Estimates, from a fitted model

Columns: ML-estimated band gap E_g [eV]; ML-estimated highest phonon frequency [cm-1]; ML-estimated enthalpy of formation ΔH_f [eV atom⁻¹]; ML-estimated Debye temperature θ_D [K]; ML-estimated bulk modulus [GPa]
S0.94Se0.06 | 2.52 511 -0.02 182 10.2
Ge66Sm | 0.67 291 -0.01 333 69
AgLiSe | 1.22 258 -0.73 231 49.7
CoMn2O6W | 2.25 774 -1.99 408 144
La2NdRhO6 | 1.99 648 -3.08 378 147
KRhWO5 | 1.86 917 -1.86 298 72
NaSe2Ti | 0.81 284 -1.38 277 53
In0.08Cr0.92Cl3 | 2.20 386 -1.42 243 20.9
Ba2Bi2S3O2 | 1.75 569 -1.66 206 43.0
ordered Cs0.5Rb0.5AsSe4 | 1.89 314 -0.50 145 14.1
Mo3O11V2 | 1.40 925 -2.18 366 44.0
Co3Ga0.05In1.95S2 | 0.45 399 -0.38 342 97
AgBr2IRb2 | 3.35 149 -1.43 123 15.7
Se0.98Te0.02 | 1.82 243 0.03 152 14.7
Hf0.75Ge0.25Te2 | 0.41 210 -0.74 175 34.0
SrCd1.8Zn0.2P2 [P-3m1] | 1.44 269 -0.72 295 60
TlEu0.2Sr0.8Br3 | 3.06 167 -1.81 132 20.0
AgSe | 0.82 201 -0.10 152 40.8
Ga3Li3Se8Si | 3.01 479 -0.96 244 35.8
Br6Zn1.2Cu2.8Se | 2.69 227 -0.69 158 23.6
BO9Ta3 | 4.03 1334 -2.98 422 170
Fe2.63Si0.37O4 | 1.84 832 -1.87 528 179
CaNO2Sb [Pnma] | 2.73 973 -1.70 331 58
CdCu2H7O9P | 3.16 3163 -1.31 416 58